Values estimated by a neural network for real and hypothetical materials (not first-principles results)

[ML-r²SCAN+rVV10] C12H16N2 (P21/c, #14): effective mass of electrons = 3.7 m0
[ML-r2SCAN] GdAg5Ba7 (Imm2, #44): bulk modulus = 18.7 GPa